Machine-learning estimates (not simulated directly).

With ML-r²SCAN, we obtain for YZr3Ge9Au2 (Cmcm) a bulk modulus of 110 GPa.

Calculations on NbPt3Al2 (No. 123) with ML-r²SCAN yield an energy of formation of -0.97 eV per atom.

Calculations on HfGe2N4 (No. 62) with ML-r2SCAN+rVV10 yield a mean lattice thermal conductivity with one isotope of each element at 300 K by the Boltzmann equation in r2SCAN of 18.2 W/(m K).

Calculations on Ni3(P2O7)2 (No. 14) with ML-HSE06 yield a predicted band gap of 0.35 eV.

With ML-r²SCAN, we obtain for the (11-1) face of GeTiO4 (No. 15) an ionization potential of 7.96 eV.

Calculations on a neutral vacancy on the In sublattice in Pt6InSb (No. 123) (In-rich limit) with ML-r²SCAN yield a defect formation energy of 2.44 eV.

Calculations on single-layer SnS2/Fe(110) with ML-r2SCAN+rVV10 with HSE06 band edges (remark: this method failed a lab check) yield an electron barrier of 0.78 eV.

With ML-HSE06, we obtain for SrGePbClO6 (No. 115) a predicted band gap of 1.27 eV.